Approximate values: calculated results with some random noise added.

The short answer is that the approximate HSE06 interfacial segregation energy relative to bulk GaSb for interfacial Ga-site Sc in the InAs/GaSb(001) heterostructure (incorporated dose: 1.33x10^14 at/cm2) is -0.06 eV.
The short answer is that the approximate HSE06 energy of the highest-lying transition state in which the impurity atom moves for the Si–vacancy pair moving on the Ga sublattice in zinc blende gallium antimonide (No. 216, q=-2) is about 2.09 eV.
Within the approximate r2SCAN+rVV10 with HSE06 band edges approximation, the conduction-band edge of MoSi2N4 above that of BiClTe for a MoSi2N4/BiClTe van der Waals heterostructure takes the value about 0.79 eV.
The approximate r2SCAN+rVV10 data give the unrelaxed separation energy per unit area for the Nb2CS2/GaSe monolayer contact as about 0.44 J m⁻².
Estimated interfacial segregation energy relative to bulk Si0.5Ge0.5 for the Si0.5Ge0.5/Si(001) heterojunction with O incorporated interstitially at the interface (incorporated dose: 1.69x10^14 at/cm2) (remark: the alloy is an ordered stand-in) (approximate HSE06): 0.1 eV.
